Machine-learning estimates, not calculations

ML-predicted r²SCAN+rVV10 run on Pbca ZnAs(100) on Pca21 ZrO2(100) finished: W_sep = 0.68 J/m²
ML-predicted r²SCAN+rVV10 run on Im-3m Mo(100) deposited on Fm-3m Rh(110) finished: W_sep = 5.27 J/m²